Properties predicted by machine learning for possibly hypothetical materials (not calculations):

According to ML-r²SCAN, Nb3CuAl3P2 (space group P-62m) has a reflectivity (450 nm) of 50 %. At the ML-r²SCAN level, Co3H (space group P6_3/mmc) shows a reflectivity (450 nm) of 63 %. According to ML-r²SCAN, Fe2ZnSn (space group Fm-3m) has a reflectivity (450 nm) of 45 %. At the ML-r²SCAN level, Mn5GaSe8 (space group F-43m) shows a reflectivity (450 nm) of 31 %. According to ML-r²SCAN, Ta2Ru5B2P (space group P-6m2) has a reflectivity (450 nm) of 53 %. According to ML-r²SCAN, YRh2Sc2 (space group I4mm) has a reflectivity (450 nm) of 42 %. According to ML-r²SCAN+rVV10, BaV4Se8 (space group R-3m) has a reflectivity (450 nm) of 28 %. At the ML-r²SCAN level, ZrFe6Ag2Ge6 (space group P3m1) shows a reflectivity (450 nm) of 49 %. According to ML-r²SCAN, Sr3CaRh (space group C2/m) has a reflectivity (450 nm) of 48 %. According to ML-r²SCAN, YCo2In5 (space group Immm) has a reflectivity (450 nm) of 54 %. At the ML-r²SCAN level, Ti10Cu15Ni3Pt2 (space group F222) shows a reflectivity (450 nm) of 50 %. At the ML-r²SCAN level, CaPdRhAs2 (space group I-4m2) shows a reflectivity (450 nm) of 41 %. At the ML-r²SCAN level, RhCuAu2 (space group P4/mmm) shows a reflectivity (450 nm) of 59 %. At the ML-r²SCAN+rVV10 level, Ti3S4F (space group P-1) shows a reflectivity (450 nm) of 29 %. According to ML-r²SCAN, ZrWRhAl (space group I-4m2) has a reflectivity (450 nm) of 53 %. According to ML-r²SCAN, Sc14In9Fe3Pd12 (space group P-6m2) has a reflectivity (450 nm) of 47 %. At the ML-r²SCAN level, Ta3Ga2N (space group P4_132) shows a reflectivity (450 nm) of 49 %. At the ML-r²SCAN level, Ca2Pd3AlSi4 (space group P-4m2) shows a reflectivity (450 nm) of 38 %. According to ML-r²SCAN, Hf6Sc10TiNi2Po2 (space group Imm2) has a reflectivity (450 nm) of 48 %. At the ML-r²SCAN level, Sc6Ge2PTe3 (space group C2/m) shows a reflectivity (450 nm) of 38 %. At the ML-r²SCAN level, Pd3Zn (space group P63/mmc) shows a reflectivity (450 nm) of 57 %. At the ML-r²SCAN level, TiCu12Bi3 (space group P4/mmm) shows a reflectivity (450 nm) of 59 %. According to ML-r²SCAN, SrAu9Rh2 (space group I4_1/amd) has a reflectivity (450 nm) of 53 %. At the ML-r²SCAN level, KTaZn3Ni14 (space group P4_2/mcm) shows a reflectivity (450 nm) of 59 %.